ML estimates for materials that may not exist (not first-principles results).

When Ag2 Al1 Bi1 Ca1 S5 (space group Cmcm) (temperature: 300) is calculated with ML-r2SCAN+D4, the κL (avg., isotopically pure, 300 K, r2SCAN-BTE) is 0.72 W/m·K.